# Predictions of a model fitted to DFT (not simulated directly)

When orthorhombic ZnMg2TeS2 in Cmc2_1 is calculated with ML-r2SCAN+rVV10 and r2SCAN, the binding energy of the electron polaron is 26 meV.

We ran ML-r2SCAN+rVV10 and r2SCAN on orthorhombic BaAg2Bi2 in Pbcm and found that its binding energy of the electron polaron is 9 meV.

When Ba4Bi2Te2Se5 in P4/mbm is calculated with ML-r2SCAN+rVV10 and r2SCAN, the binding energy of the electron polaron is 25 meV.

We ran ML-DFT-r2SCAN on monoclinic AgInZrTe3 in C2/m and found that its binding energy of the electron polaron is 10 meV.

We ran ML-DFT-r2SCAN on La3Ga5O12 in Ia-3d and found that its binding energy of the electron polaron is 110 meV.

We ran ML-DFT-r2SCAN on cubic CaTm2S4 in Fd-3m and found that its binding energy of the electron polaron is 72 meV.

We ran ML-DFT-r2SCAN on hexagonal Sr3ZnTa2O9 in P6_3/mmc and found that its binding energy of the electron polaron is 220 meV.

We ran ML-DFT-r2SCAN on trigonal Ca2H3I in P-3m1 and found that its binding energy of the electron polaron is 124 meV.